All results below come from a machine-learned surrogate that estimates what the named method would give; none is a calculation or measurement. Some random noise has been added.

The trap binding energy (last interstitial only, all species neutral, positive if trapped) that surrogate HSE assigns to a vacant site bordered by one S in substitutional positions in diamond-cubic Ge (Fd-3m) with the Fe_i defect attached is 3.1 eV.
We report the surrogate HSE interstitial trapping energy (energy before capture minus energy after, neutral charge states throughout) for Si-I containing a single platinum interstitial attached to a vacancy whose nearest neighbours include three Be as about 3.9 eV.
In the surrogate HSE description of Mn on Ge's site next to Y on Ge's site in diamond-cubic Ge (Fd-3m), the binding energy (positive if they attract) (between neutral defects) is 1.6 eV.
When a complex of one vacancy and one Ga and three S on adjoining lattice sites in germanium (remark: all defects neutral) is treated with surrogate HSE, the overall binding energy is 6.4 eV.
Note on F on Si's site next to interstitial Au in zinc-blende SiGe (F-43m, an ordered alloy): E_bind (neutral defects, isolated defects minus complex) with surrogate HSE is 3.0 eV.
The surrogate HSE result for the binding energy (positive if they attract) (between neutral defects) of the zirconium–gold complex (Zr_Ge–Au_i) in α-Ge is about 2.73 eV.
System: an interstitial cobalt atom held at the SnV cluster in Ge (remark: all defects neutral); functional: surrogate HSE; stepwise interstitial binding energy: 3.05 eV.
Within surrogate HSE, the Eb (neutral pair from neutral constituents, energy released on pairing) for C on Si's site next to interstitial Mn in zinc-blende SiGe (F-43m, an ordered alloy) comes to 1.1 eV.
For a vacant site bordered by two Al in substitutional positions in diamond cubic Si (No. 227) with interstitial copper attached, we find the surrogate HSE capture energy (drop in energy on adding one neutral interstitial to the neutral cluster) to be 2.5 eV.
